Calculated results with some random noise added

The V_O-H_i pair in rhombohedral LaAlO3 (space group R-3c) was studied in approximate HSE06, where its stabilization energy of the pair in v_O(+2) + H_i(+1) → v_O–H_i(+3) equals 0.16 eV.
A single N atom replacing O next to the Li_i defect in monoclinic HfO2 was studied in approximate HSE06, where its binding energy (Fermi level at mid-gap) equals 0.53 eV.
Within approximate HSE06, a single C atom replacing N adjacent to H at an interstitial site in beta-Si3N4 is found to have an energy gain upon C_N(+1) + H_i(+1) → C_N–H_i(+2) of -1.35 eV.
S on the P site beside O replacing a P atom in zinc-blende GaP was studied in approximate HSE06 (remark: the host may rearrange around O_P–S_P(0)), where its binding energy associated with O_P(-1) + S_P(+1) → O_P–S_P(0) equals 1.16 eV.
Within approximate HSE06, a complex of Ge replacing a Si atom and interstitial F in α-quartz SiO2 (space group P3221) (remark: Ge_Si–F_i(+1) can rearrange into a lower defect; Ge_Si–F_i can rearrange into a lower defect; F_i(+1) can rearrange into a lower defect; F_i can rearrange into a lower defect) is found to have a complex binding energy with E_F at the valence band's top of 0.05 eV.
A nearest-neighbor pair of a Ge vacancy and P at a Si site in zinc-blende SiGe (space group F-43m) (an ordered alloy) was studied in approximate HSE06 (remark: P_Si–v_Ge(-1) can rearrange into a lower defect; P_Si(+1) can rearrange into a lower defect; v_Ge(-2) can rearrange into a lower defect), where its binding energy (positive if they attract) (P_Si(+1) + v_Ge(-2) → P_Si–v_Ge(-1)) equals 1.66 eV.
A nearest-neighbor pair of a H interstitial and Al replacing an In atom in bixbyite In2O3 was studied in approximate HSE06, where its binding energy, neutral complex from neutral partners equals -0.2 eV.
Within approximate HSE06, As on the Si sublattice immediately neighbouring Be at a site normally held by Si in 4H-SiC is found to have a complex binding energy, As_Si(+1) + Be_Si(-1) → As_Si–Be_Si(0) of 0.49 eV.
A single Mg atom replacing Zr and the Y_Zr substitutional defect on neighbouring sites in monoclinic ZrO2 was studied in approximate HSE06 (remark: the host may rearrange around Mg_Zr–Y_Zr(+2); the host may rearrange around Mg_Zr(+1); the host may rearrange around Y_Zr(+1)), where its binding energy (positive if they attract) (Mg_Zr(+1) + Y_Zr(+1) → Mg_Zr–Y_Zr(+2)) equals 0.73 eV.
One Li atom in place of a host Ga atom as a nearest neighbour of the N-on-O substitution in β-Ga2O3 was studied in approximate HSE06, where its binding energy associated with Li_Ga(0) + N_O(+2) → Li_Ga–N_O(+2) equals 3.5 eV.
The S_As-Sn_Ga complex in zinc-blende GaAs was studied in approximate HSE06, where its defect-pair binding energy for S_As(+1) + Sn_Ga(+1) → S_As–Sn_Ga(+2) equals -0.38 eV.
A nearest-neighbor pair of a nitrogen atom occupying a selenium site and lithium substituting for zinc in cubic ZnSe was studied in approximate HSE06, where its energy gain upon Li_Zn(-1) + N_Se(-1) → Li_Zn–N_Se(-2) equals -1.22 eV.